Estimates for ideal, clean interfaces

Crystal & Theory & Remark & Work of separation [J/m²] \\
\hline
Fm-3m ZrN(100) on P21/c HfO2(11-1) & ML-estimated r²SCAN+rVV10 & this method failed a lab check: work of separation & 1.66 \\
Cmcm SnSe(010) on P3121 BaZnO2(01-12) & ML-estimated r²SCAN+rVV10 & - & 0.88 \\
Bi(0001)/cubic CdSe(111)A stack & ML-estimated r²SCAN+rVV10 & this method failed a lab check: work of separation & 0.39 \\
I41md NbP(001) on I4/mmm Ca4Sb2O(001) & ML-estimated r²SCAN+rVV10 & this method failed a lab check: work of separation & 1.88 \\